Mg4Zn4TeSe5S2 [I-42m, tetragonal], S_Te by ML-HSE (remark: further charges may be stable) → transition level ε(+/0) measured from the VBM 0.0 eV
Ru(0001)/Ca4As2O(101) junction, fit 3 by ML-r2SCAN+rVV10 (remark: this method failed a lab check) → interface separation energy 1.8 J/m2
a-Al2O3–Bi2O3–P2O5 (46 mol% Al2O3, 42 mol% Bi2O3, 12 mol% P2O5) by ML-r2SCAN+rVV10 (remark: a learned potential made the glass) → E 70 GPa
Li3YAu12 [Im-3m, cubic] by ML-r²SCAN → bulk modulus B_0 110 GPa
HoRuSi2 [Pnma, orthorhombic], (112) facet by ML-r²SCAN → vacuum work function 4.1 eV
Rb3Ac(AsO4)2 [P-3m1, trigonal] by ML-GW (G0W0@r2SCAN) → estimated bandgap energy 7.0 eV
CaGa4O7 [C2/c], Ca migration by the vacancy mechanism, charge: 2, path: the easiest by ML-HSE06 on a learned potential's paths → migration energy 3.4 eV
Ni2B(110)/AlF3(01-12) junction by ML-r2SCAN+rVV10 (remark: this method failed a lab check) → interface separation energy 0.5 J/m2
a-SnO2–ZrO2–Ga2O3 (74.3 mol% SnO2, 20.9 mol% ZrO2, 4.7 mol% Ga2O3) by ML-r2SCAN+rVV10 (remark: a learned potential made the glass) → E 130 GPa
manganese bismuthide (MnBi) [Fm-3m, cubic] by ML-r²SCAN → ρ(300 K) 20 micro-ohm cm
NiY [P6/mmm], (10-11) surface by ML-r²SCAN → vacuum work function 3.0 eV
BaNi2(BO3)2 [P-1] by ML-r²SCAN → shear elastic modulus 30 GPa
Sc7HgBr7O7F2 [R3m, rhombohedral], temperature: 300 by ML-r²SCAN → isotopically pure average lattice thermal conductivity at room temperature (r2SCAN, BTE) 3.0 W m⁻¹ K⁻¹
HfV3B4 [Pmm2, orthorhombic] by ML-r²SCAN → estimated bandgap energy 0.0 eV
a-Ga5As48Se47 (at.%) by an ML model of a learned potential → density 4.4 g/cm3
AlTi3N5 [I-4m2, tetragonal] by ML-r²SCAN → ΔE_f -1.6 eV/atom